| compound | symmetry | case | functional | remark | result |
|---|---|---|---|---|---|
| amorphous P34Ge19Te47 | - | - | ML-r2SCAN+rVV10 | a learned potential made the glass | density ρ 4.8 g/cm3 |
| monoclinic Ag2InGaTe2Se2 | #5 | at 300 K | ML-r2SCAN+rVV10 | - | kL (no isotope scattering) 0.6 W m⁻¹ K⁻¹ |
| rhombohedral Rb2Y2Nb2Mo3O18(01-12) slab | #167 | - | ML-r2SCAN | - | VBM depth below vacuum 7.2 eV |
| melt-quenched amorphous Ge0.61Y0.19W0.16Si0.04O2.06 | - | - | ML-r2SCAN+rVV10 | a learned potential made the glass | formation energy -2.2 eV atom⁻¹ |
| tetragonal Na8Pb2Se3S3 | #130 | - | ML-r2SCAN+rVV10 | - | electron effective mass m* 0.5 mₑ |
| cubic Ta | #229 | dilute La dopant | ML-r2SCAN | - | solution energy referenced to the solute's elemental chemical potential 2.9 eV |
| tetragonal aluminum silver telluride AlAgTe2(001) slab | #113 | - | ML-r2SCAN+rVV10 | - | specific surface energy 0.3 J/m^2 |
| TiCr2/F-terminated diamond(001) metal-semiconductor junction | - | - | ML-r2SCAN with HSE06 band edges | this method failed a lab check | electron Schottky barrier 0.7 eV |
| NiAl(110)/LaOCl(001) interface | - | - | ML-r2SCAN+rVV10 | this method failed a lab check | work of separation (WoS) 0.3 J/m^2 |
| ZnCaS2 | P3m1 | - | ML-r2SCAN | - | hole eff. mass 1.0 mₑ |
| tetragonal tantalum nickel germanide TaNi3Ge4(116) slab | #139 | - | ML-r2SCAN | - | electron work function 4.6 eV |
| Pt3Fe/Al2O3 stack, interfacial oxygen 2 nm⁻² | - | - | ML-r2SCAN | a learned potential made the glass | W_sep (unrelaxed) 1.7 J/m^2 |
| monoclinic BaCaZnSbF3(001) slab | #4 | from the bulk band edges | ML-HSE06 | - | VBM depth below vacuum 3.0 eV |
| PdCu | R-3m | - | ML-r2SCAN | - | bulk resistivity at room temperature 3.2 μΩ cm |
| trigonal Na-Li-Ba compound Na6LiBa2 | #164 | - | ML-r2SCAN | - | plasma frequency ωp 3.1 eV |
| Mg4Ag2RuSeO8 | C2/c | - | ML-r2SCAN | without LO-TO splitting | highest phonon wavenumber at q = 0 (without LO–TO splitting) 679 cm⁻¹ |